CuCdAlTe3 in C2221, (310) surface by ML-r2SCAN+rVV10 -> surface energy γ 0.48 J/m^2
scandium orthoniobate in C2/c, monoclinic, Nb self-interstitial (Nb_{i}) by ML-r2SCAN with HSE06 band edges (remark: further charges may be stable) -> (+/0) charge transition level above the VBM 3.91 eV
VC(110) covered by Os(0001) by ML-r2SCAN+rVV10 (remark: this method failed a lab check) -> interfacial work of separation 5.49 J/m^2
Bi2Mn2Ba in I4/mmm, tetragonal, Li incorporated on the Mn sublattice (LiMn), growth conditions most conducive to defect formation by ML-r2SCAN with HSE06 band edges (remark: further charges may be stable) -> defect formation energy E^f for a mid-gap Fermi level 0.04 eV
Ta3Sn on Ga2AsP(001) by ML-r2SCAN -> energy per unit interface area 0.64 J/m^2
lanthanum sesquioxide in Fdd2, orthorhombic by ML-HSE06 -> high-frequency dielectric constant 3.88
Mg4CdSe5 in P3m1 by ML-r2SCAN -> electronic contribution to the dielectric constant from r2SCAN 4.61
Sm6TeO12 in P-31c, (0001) surface by ML-r2SCAN (remark: 4f levels left out) -> ionization potential 6.15 eV
BiSn in Cmcm, orthorhombic by ML-PBEsol -> estimated energy gap 0.00 eV
Zn4AuPd3 in I4/m, tetragonal by ML-r2SCAN -> plasma energy ħω_p 7.16 eV
SrRhTeO6 in P312, (0001) surface by ML-r2SCAN -> surface energy γ 0.91 J/m^2
BiCaBTeO7 in P-1, triclinic, Sn incorporated on the Bi sublattice (SnBi) by ML-DD-RSH-CAM (remark: further charges may be stable) -> (+/0) charge transition level above the VBM 2.92 eV
CrScN3 in P-43m, cubic by ML-r2SCAN -> electronic contribution to the dielectric constant from r2SCAN 13.7
melt-quenched amorphous Se-As-Si (32 at.% As and 24 at.% Si, balance Se) by ML-r2SCAN+D3 (remark: a learned potential made the glass) -> energy of formation per atom -0.18 eV atom⁻¹
CeAgCaAt6 in P-31c, trigonal by ML-HSE06 -> estimated energy gap 3.31 eV
RhCoBa2Se6 in P-1, triclinic, (110) surface plane by ML-r2SCAN -> vacuum work function 4.25 eV